ML-r2SCAN gives Ba2Mg4ZnAg3 [P-4m2, tetragonal] a Drude plasma energy (maximum over directions) of 4.40 eV.

ML-r2SCAN predicts that Y2Pd3Al4Si [P-4m2, tetragonal] has a Drude plasma energy (maximum over directions) of 5.31 eV.

ML-r2SCAN predicts that Ta2CrB2 [P4/mbm, tetragonal] has a Drude plasma energy (maximum over directions) of 2.74 eV.

ML-r2SCAN gives Mg3Al2Sn2 [Immm] a Drude plasma energy (maximum over directions) of 6.52 eV.

ML-r2SCAN gives Ag2ZnOs2Cu [Cm, monoclinic] a Drude plasma energy (maximum over directions) of 5.70 eV.

ML-r2SCAN predicts that Hf10Zn6In5Cu4 [C2/m, monoclinic] has a Drude plasma energy (maximum over directions) of 2.93 eV.

ML-r2SCAN predicts that Sb3Ag2Al9 [Immm, orthorhombic] has a Drude plasma energy (maximum over directions) of 5.17 eV.

ML-r2SCAN predicts that Ag3TiI2F6 [C2/m, monoclinic] has a Drude plasma energy (maximum over directions) of 2.69 eV.

ML-r2SCAN gives Ba2Pd6InGa [R-3m, rhombohedral] a Drude plasma energy (maximum over directions) of 1.39 eV.

ML-r2SCAN gives Ca2LaIr [P-6m2, hexagonal] a Drude plasma energy (maximum over directions) of 2.29 eV.

ML-r2SCAN gives Y2NbPt9 [P4/mmm] a Drude plasma energy (maximum over directions) of 3.25 eV.

ML-r2SCAN gives TiPd3Si [Cm, monoclinic] a Drude plasma energy (maximum over directions) of 3.29 eV.